Surrogate-model predictions

formula & system & functional & complex binding energy (positive = bound) for ($\mathrm{Sn_{Si}}$–$\mathrm{vanadium_{Si}}$)$^{0}$ from $\mathrm{Sn_{Si}}^{0}$ + $\mathrm{vanadium_{Si}}^{0}$ [eV] \\
\hline
4H-CSi & Sn at the Si position complexed with vanadium at the Si position & ML-predicted HSE06 & 0.09 \\